tetragonal Sc$_{2}$TiZnSe (P4/mmm) by ML-r2SCAN meta-GGA -> bare plasma frequency ω$_{pl}$ 2.24 eV
Ga2AgSn6 (Pm-3m) by ML-r2SCAN meta-GGA -> bare plasma frequency ω$_{pl}$ 7.41 eV